These calculated values have been blurred a little, so none is exact.

Method: approximate HSE06; property: E$_{bind}$ (neutral defects, positive if bound); structure: a complex of In at a substitutional site and interstitial Cu in diamond cubic Si (Fd$\bar{3}$m, #227); value: 1.26 eV.
Approximate HSE06 puts the E$_{bind}$ (neutral defects, positive if bound) for a complex of Sr at the La position and Zr at the La position in hexagonal La$_2$O$_3$ (P$\bar{3}$m1, #164) (remark: a level of Zr_La(0) may be missing) at 4.44 eV.
Estimated E$_{bind}$ (neutral defects, positive if bound) for Hf on Al's site next to Ti on Al's site in wurtzite AlN (P63mc) (approximate HSE06): 0.87 eV.
In the approximate HSE06 description of Ga on Al's site next to a vacancy of Al in α-Al2O3 (R-3c) (remark: Ga_Al–v_Al can rearrange into a lower defect; v_Al can rearrange into a lower defect), the E$_{bind}$ (neutral defects, positive if bound) is -0.1 eV.
If you need the E$_{bind}$ (neutral defects, positive if bound) for N on O's site next to Si on Hf's site in HfZrO4 (Pc, an ordered alloy), approximate HSE06 gives about 0.27 eV.
Evaluating the E$_{bind}$ (neutral defects, positive if bound) for the Ga–vacancy pair in diamond cubic Si with approximate HSE06 gives about 1.3 eV.
For a complex of P at the Si position and interstitial F in 4H-SiC (P6$_3$mc, #186), the E$_{bind}$ (neutral defects, positive if bound) at the approximate HSE06 level of theory is 3.38 eV.
The approximate HSE06 E$_{bind}$ (neutral defects, positive if bound) for a complex of Ti at the Al position and Zr at the Al position in corundum (Al$_2$O$_3$) is 1.01 eV.
Using approximate HSE06, we find that the E$_{bind}$ (neutral defects, positive if bound) for a complex of B at the Ga position and O at the N position in wurtzite GaN (P6$_3$mc, #186) is 0.30 eV.
Note on B on Ge's site next to B on Ge's site in diamond-cubic Ge (Fd-3m): E$_{bind}$ (neutral defects, positive if bound) with approximate HSE06 is -0.86 eV.
What does approximate HSE06 give for the E$_{bind}$ (neutral defects, positive if bound) of a complex of F at the O position and P at the Si position in tetragonal HfSiO$_4$ (I4$_1$/amd, #141)? 4.1 eV.
For a complex of As at the Si position and interstitial H in alpha-quartz SiO$_2$, the E$_{bind}$ (neutral defects, positive if bound) at the approximate HSE06 level of theory is 4.8 eV.
